Estimates, from a fitted model

For each compound: ML-estimated band-gap energy [eV]; ML-estimated thermal conductivity [W/(m K)]; ML-estimated α_L [10⁻⁶/K]; ML-estimated heat of formation [eV/atom]; ML-estimated Debye θ [kelvin]
ErZn$_4$S$_2$ClO$_9$ is 4.9 1.46 12 -2.0 330
NiSn2O5 [Cmcm] is 2.8 9.4 7.9 -1.8 480
Cs3Bi1.12Sb0.88Br9 is 2.4 0.242 34 -1.3 130
tantalum gallium copper selenide (Ta$_2$Ga$_3$CuSe$_6$) is 0.8 1.05 13 -0.65 210
Ni$_{0.97}$Co$_{0.03}$Sb$_2$WS$_7$ is 1.2 1.64 15 -0.41 230
rubidium rhenium telluride (Rb$_2$Re$_2$Te$_5$) is 0.41 0.75 23 -0.43 120
K$_{1.6}$Cs$_{0.4}$TeBr$_6$ is 2.1 0.420 39 -1.1 130
Ag3As0.21Sb0.79S4 [I-42m] is 1.4 0.440 10 -0.17 180